Compound; Symmetry; System; Method; Work function [eV]
Zn2Sn; P63/mmc; (0001) surface; ML-r2SCAN+rVV10; 4.29
Sr2Ca2Ag15 intermetallic; P-1, No. 2; (110) face; ML-DFT (r2SCAN); 3.34
Hf4FeAl intermetallic; P4/mcc, No. 124; (101) face; ML-DFT (r2SCAN); 3.75
Al3HgN (aluminum mercury nitride); Pm-3m, No. 221; (110) face; ML-r2SCAN+rVV10; 4.03
MgFe2CoC; P4/mmm; (001) surface; ML-DFT (r2SCAN); 3.89
MoRu; Cmme; (010) surface; ML-DFT (r2SCAN); 4.63
YRh2In5 intermetallic; Immm, No. 71; (001) face; ML-DFT (r2SCAN); 3.86
(100)-oriented Au2AsTe surface; Cm, No. 8; -; ML-DFT (r2SCAN); 4.91